| crystal | symmetry | case | theory | result |
|---|---|---|---|---|
| LaSc3Tl3SnTe12 | C2/m, monoclinic | - | ML-r2SCAN meta-GGA | net moment 0.000 μB/atom |
| ordered Cs0.5Rb0.5BiMoSe5 | P2/c, monoclinic | - | ML-r2SCAN shifted to the HSE06 gap | refractive index at 589 nm (along c) 3.77 |
| La3Mg7Zn4 | C2/m, monoclinic | - | ML-r2SCAN meta-GGA | resistivity times mean free path 22.3 ×10⁻¹⁶ Ω m² |
| CaSc2Au2B2 | R-3m, rhombohedral | - | ML-r2SCAN meta-GGA | Debye temperature 311 K |
| RbTeO3I | P21/m | - | ML-r2SCAN + SOC | valence spin splitting coefficient α 0.0000 eV Å |
| ordered Ba0.75Ca0.25MoO3F2 | Pc, monoclinic | at 300 K | ML-r2SCAN meta-GGA | median free path (heat carriers) 7.7 nm |
| Bi3AlGe2Se8(100) surface | C2/m, monoclinic | from the bulk band edges | ML-HSE06 hybrid DFT | electron affinity 4.18 eV |
| Tl12Ti5O16 | I23, cubic | - | ML-r2SCAN shifted to the HSE06 gap + SOC | Abbe number 9.4 |